Estimated by a model fitted to DFT

SrSn(010)/ilmenite-type CaSnO$_{3}$(01$\bar{1}$2) interface by ML-estimated r²SCAN+rVV10 (remark: this method failed a lab check: work of separation) -> work of separation (WoS) 0.93 J/m2
Pb(111)/SrPd$_{5}$(11$\bar{2}$1) interface by ML-estimated r²SCAN+rVV10 -> work of separation (WoS) 2.34 J/m2
Pm-3m Ca3SnO(110) on Ia-3 Sc2O3(110) by ML-estimated r²SCAN+rVV10 -> work of separation (WoS) 1.31 J/m2
Cmc21 WP2(010) on I41/amd YSi2(101) by ML-estimated r²SCAN+rVV10 -> work of separation (WoS) 2.12 J/m2
Y(0001) coating on PtCoO$_{2}$(01$\bar{1}$2) (delafossite type) by ML-estimated r²SCAN+rVV10 (remark: this method has passed no lab check, and failed one on pairs that react) -> interfacial cleavage energy 4.13 J/m2
Fm-3m Ir2P(110) on Fd-3m MgCu2(110) by ML-estimated r²SCAN+rVV10 -> work of separation (WoS) 3.75 J/m2
Co$_{2}$AlSi$_{2}$(11$\bar{2}$0)/Pt$_{5}$Se$_{4}$(001) interface by ML-estimated r²SCAN+rVV10 -> work of separation (WoS) 2.33 J/m2
Ag(100)/Pt$_{3}$Te$_{4}$(0001) interface by ML-estimated r²SCAN+rVV10 -> work of separation (WoS) 1.15 J/m2
Cd(0001) coating on LaScO$_{3}$(001) (orthorhombic perovskite type) by ML-estimated r²SCAN+rVV10 (remark: this method failed a lab check: a work of adhesion's change between two substrates) -> interfacial cleavage energy 0.61 J/m2
ScSb(100)/KH(100) interface by ML-estimated r²SCAN+rVV10 (remark: this method failed a lab check: work of separation) -> work of separation (WoS) 0.52 J/m2
TaN(10$\bar{1}$0) [P$\bar{6}$m2]/HoTl(110) interface by ML-estimated r²SCAN+rVV10 -> work of separation (WoS) 2.3 J/m2
PdTe(10$\bar{1}$0)/TlInTe$_{2}$(110) interface by ML-estimated r²SCAN+rVV10 (remark: this method failed a lab check: work of separation) -> work of separation (WoS) 0.67 J/m2